Estimates, from a fitted model

Columns: ML-estimated band gap [electron-volts]; ML-estimated Debye temperature [K]
Na1.7K0.3Ti3O7: 3.39 540
In2B(TaS4)3: 1.97 218
ScSiTe3: 0.86 193
Na3Ta2AsSe11 (space group Cc, monoclinic): 1.54 171
Al0.94Ga2.06Fe: 0.32 432
La2SnO5: 4.32 380
LiInTe1.6S0.4: 1.93 188
PtTl3Cu4Se6: 0.57 161
LiGd(BrO3)4 (space group P-1, triclinic): 4.96 263
Pr3W0.97Cr0.03O6Cl3: 3.34 331
Ge2W0.8Mo0.2S5: 1.64 245
Rb0.9K0.1Cl (space group Fm-3m): 8.12 171
LiFeSeO (space group I212121): 1.14 301
TlB2O3F7: 3.82 207
Zr2Ni2GaSb: 0.38 384
Ca2TeO: 3.45 265
CdSe0.95S0.05: 1.74 183
Ag6AsSe5Cl: 1.11 149
Sr0.25Sn0.75Si7N10 (space group Pc, monoclinic): 4.20 744
H5C6SeI: 2.46 190
Si0.0455P0.0005Ge0.945Sn0.009: 0.71 360
K3LaI6 (space group Fm-3m, cubic): 3.95 114
K4Y2Ga4Si2S15: 3.46 257
ZnSi3Ag2S8: 3.25 273
Na2SrTe2O8: 3.54 406
Rb4Sn7S16: 2.20 202
O10H6.58Na0.42: 3.41 315
CsGeAs: 0.88 180
Sr2Ca11Se13: 3.80 309
CdS0.06Se0.94: 1.74 183
K7PrPb3O11: 2.25 268
K2Zr3O7: 4.97 501